crystal, theory, remark, result
"interface of Si with Al0.3125Ga0.6875As0.875P0.125, coherently strained to (001)-oriented GaAs", ML-HSE06 + SOC, this method failed a lab check, barrier height for electrons going from Si to Al0.3125Ga0.6875As0.875P0.125 0.85 eV
"interface of AlAs1−xSbx (x = 0.9375) with AlAs1−xSbx (x = 0.625), coherently strained to (001)-oriented InP", ML-HSE06 + SOC, this method failed a lab check, barrier height for electrons going from AlAs0.0625Sb0.9375 to AlAs0.375Sb0.625 0.01 eV
"interface of Si1−xGex (x = 0.875) with HgxZn1−xS (x = 0.3125), coherently strained to (001)-oriented Si0.6875Ge0.3125", ML-HSE06 + SOC, this method failed a lab check, barrier height for electrons going from Si0.125Ge0.875 to Hg0.3125Zn0.6875S -0.45 eV
In0.5Al0.5As/Al0.6875Ga0.3125As0.5625Sb0.4375 on In0.625Al0.375As(001), ML-HSE06 + SOC, this method failed a lab check, barrier height for electrons going from In0.5Al0.5As to Al0.6875Ga0.3125As0.5625Sb0.4375 0.48 eV